Estimates from a network trained on simulations for materials that may not exist

zirconium monotelluride (ZrTe) (space group Fm-3m) was studied in ML-r²SCAN, where its bulk elastic modulus equals 92 GPa.

Within ML-HSE06 with spin–orbit coupling, the MgSe0.75S0.25/In0.25Al0.75As0.875Sb0.125 heterojunction, pseudomorphic on Hg0.25Cd0.75S(001) (remark: this method failed a lab check) is found to have a valence band offset (MgS0.25Se0.75 relative to In0.25Al0.75As0.875Sb0.125) of -1.85 eV.

HfTcMo (space group Pbcn) was studied in ML-r²SCAN+rVV10, from the Fermi surface, where its average plasma frequency equals 4.68 eV.

Within ML-r²SCAN, a single Ni ↔ Rh site swap in NiRhCu6 (space group Amm2) (charge: 0) is found to have an energy required to interchange two atoms on nearby lattice sites of -0.29 eV.

Os(0001) on YF3(010) (β-YF3 structure) was studied in ML-r²SCAN+rVV10 with HSE06 band edges, where its electron Schottky barrier equals 4.05 eV.

R-3 MnTiO3(0001) with a Fm-3m AcH2(111) overlayer was studied in ML-r²SCAN+rVV10 with HSE06 band edges (remark: this method failed a lab check), where its electron Schottky barrier equals 0.56 eV.

A S-on-Tb antisite defect (STb) in Tb2CdS4 (space group Fd-3m) was studied in ML-HSE (remark: further charges may be stable; 4f levels left out), where its E(+/0) - E_VBM equals 1.03 eV.

Within ML-r²SCAN+rVV10, MnV15Ga2H3N9 (space group I4/mmm) is found to have an estimated band gap E_g of 0.00 eV.

Within ML-r²SCAN, a Mn2SiMo2Ir3(001) slab (space group Cm) is found to have a surface energy σ of 2.28 J/m².

The (001) surface of CsSiPt6Pb (space group C2/m) was studied in ML-RPBE, where its adsorption energy of atomic hydrogen at the GGA-RPBE level equals -0.21 eV.

Within ML-r²SCAN, Ba3Hf2O7 (space group I4/mmm) is found to have a bulk elastic modulus of 136 GPa.

a Ca2LaGdGa2O8(010) slab (space group Pmc2_1) was studied in ML-r²SCAN, where its ionisation energy equals 5.76 eV.

BaGeSi (space group Pmmm) was studied in ML-r²SCAN, where its estimated band gap E_g equals 0.00 eV.

Within ML-r²SCAN+U, a Ba2CrO4(100) slab (space group Pnma) is found to have an ionisation energy of 2.52 eV.

Within ML-r²SCAN, YIrGaAs4 (space group P4/mmm) is found to have a bulk elastic modulus of 100 GPa.

Within ML-r²SCAN+rVV10, Zr and Ba on each other's sites in Ba2CuZrS5 (space group Cmc21) (charge: 0) is found to have an energy required to interchange two atoms on nearby lattice sites of 1.91 eV.

a F-43m BP(110)/C2/c LuNbO4(010) stack was studied in ML-r²SCAN+rVV10 with HSE06 band edges, where its valence band offset (BP relative to LuNbO4) equals 3.60 eV.

I4/mmm Ba2ZnN2(001) with a Fm-3m YP(100) overlayer was studied in ML-r²SCAN+rVV10 with HSE06 band edges (remark: this method failed a lab check), where its electron Schottky barrier equals 0.48 eV.

Within ML-HSE, an AgZn2PSe4(001) slab (space group I-42m) (from the bulk band edges) is found to have an ionisation energy of 5.72 eV.

silver tetrabromomercurate (Ag2HgBr4) (space group P-42m) was studied in ML-HSE, where its estimated band gap E_g equals 1.99 eV.

a-Al2O3–P2O5–B2O3–SiO2 (65.4 mol% Al2O3, 11.2 mol% P2O5, 10.3 mol% B2O3, 13.1 mol% SiO2) was studied in ML-r²SCAN+rVV10 (remark: a learned potential made the glass), where its modulus of elasticity in tension equals 114 GPa.

Within ML-r²SCAN, a Mn3CoAl4(104) slab (space group P4/mmm) is found to have a ΔE_H* (r2SCAN) of -0.65 eV.

Cu(001) on TiSi2(001) (C49 structure) was studied in ML-r²SCAN+rVV10 (remark: this method failed a lab check), where its reversible work per unit area to separate the interface into two free surfaces equals 3.20 J/m².

Within ML-HSE, amorphous Sb22Ge9Te9S60 (remark: a learned potential made the glass) is found to have an estimated band gap (tail states excluded) of 2.29 eV.

Within ML-r²SCAN+rVV10, a-Lu54N40Co6 (2.474 g/cm3) (remark: a learned potential made the glass) is found to have an energy of formation of -1.50 eV per atom.

a-Se40Te29Si18As13 was studied in ML-r²SCAN+D3 (remark: a learned potential made the glass), where its ΔE_f equals -0.13 eV per atom.

Be2AlPN4 (space group Pnma) was studied in ML-HSE, where its estimated band gap E_g equals 6.41 eV.

Ba3Sr2Au2 (space group C2/m) was studied in ML-r²SCAN, where its bulk elastic modulus equals 16.2 GPa.

Within ML-HSE06 on a learned potential's paths, O vacancy hopping in Li4Ni9O16 (space group Pmma) (ion charge: 2, path: the easiest) is found to have a migration energy of 1.23 eV.

Y6ScMoSe9 (space group Fm-3m) was studied in ML-r²SCAN+rVV10, where its estimated band gap E_g equals 0.00 eV.

Na5Li5Mg6Cu4O20 (space group P2_1) was studied in ML-r²SCAN+U, where its static k value equals 11.8.

PdSn3 in contact with GaP(110) was studied in ML-r²SCAN with HSE06 band edges (remark: this method failed a lab check), where its electron Schottky barrier equals 1.38 eV.